| crystal | space group | case | method | remark | result |
|---|---|---|---|---|---|
| RaSiO3 | P63/mmc | (10-10) surface | ML-r2SCAN+rVV10 | - | surface energy 0.63 J/m2 |
| K2Sc3Zn12C16 | Cm, #8 | - | ML-r²SCAN | - | phonon-limited resistivity at 300 K 25.6 μΩ cm |
| Pd2CuSi | Fm-3m, #225 | (221) slab | ML-r²SCAN | - | surface energy 1.34 J/m2 |
| La0.5Y0.5Al0.75In0.25O3/potassium niobate interface on KTa0.25Nb0.75O3(001) | - | - | an ML model of a dielectric-dependent hybrid with spin–orbit coupling | this method failed a lab check | electron barrier from the first layer into the second -3.46 eV |
| ScGaTe3 | Cmc21, #36 | - | ML-r²SCAN | - | bulk modulus 21.3 GPa |
| bcc niobium (100)/trigonal aluminum phosphate (10-10) contact | - | - | ML-r2SCAN+rVV10 with HSE06 band edges | this method failed a lab check | electron barrier 1.03 eV |
| Mn2InMo3Se8 | R-3m | - | ML-r²SCAN | - | estimated band gap 0.78 eV |
| C8H12SnN2O8 | P21/c, #14 | - | ML-HSE | - | estimated band gap 4.83 eV |
| a-SiO2 covered by crystalline OsRu | - | - | ML-r²SCAN | a learned potential made the glass | unrelaxed work of separation 0.70 J/m² |
| lanthanum aluminate/lanthanum gallate interface on SrHfO3(001) | - | - | an ML model of a dielectric-dependent hybrid with spin–orbit coupling | this method failed a lab check | hole barrier from the first layer into the second 0.14 eV |
| RbNaMoO4 | C2/c, #15 | - | ML-HSE | - | estimated band gap 6.05 eV |
| CaZrxSn1−xO3 (x = 0.75)/LaAlxSc1−xO3 (x = 0.5) interface on KNb0.5Sb0.5O3(001) | - | - | an ML model of a dielectric-dependent hybrid with spin–orbit coupling | this method failed a lab check | hole barrier from the first layer into the second -0.53 eV |
| Sr4Zn | I4/m | (120) surface | an ML model of the study of adsorption in HSE06+D4 (starting from r2SCAN's structures) | - | adsorption energy of N by HSE06+D4 -1.42 eV |
| CoAl(110) on La2O3(0001) (A-type sesquioxide structure) | - | - | ML-r2SCAN+rVV10 | this method failed a lab check | work of separation 1.18 J/m² |
| CsAuPo | P63 | - | ML-r²SCAN | - | shear modulus 7.0 GPa |
| BaSr2O3 | P-3m1, #164 | (11-20) slab | ML-r²SCAN | - | ionization energy 3.50 eV |
| Pb4ZrTi3O12 | I4mm, #107 | - | ML-r²SCAN | - | static dielectric constant 76 |
| Ni3S8 | R-3, #148 | (0001) slab | ML-RPBE | - | adsorption energy of H by RPBE -0.03 eV |
| Y2CoPdAl4 | Amm2, #38 | (115) slab | ML-RPBE | - | adsorption energy of CO by RPBE -1.82 eV |
| Zn3Sn | P63/mmc, #194 | diffusion of interstitial zinc, path: the easiest | ML-r2SCAN on a learned potential's paths | - | migration barrier 0.04 eV |
| Sr3Ga2S6 | Pc, #7 | - | ML-r²SCAN | - | electronic permittivity 4.64 |
| GaVO4 | I-4, #82 | (100) slab, from the bulk band edges | ML-HSE | - | ionization energy 9.96 eV |
| K2Ca3Cl8 | C2/m, #12 | - | ML-r2SCAN+rVV10 | - | hole mass 8.4 m_e |
| cubic sodium chloride (110)/cubic silicon (110) interface | - | - | ML-r2SCAN+rVV10 | this method failed a lab check | work of separation 0.57 J/m² |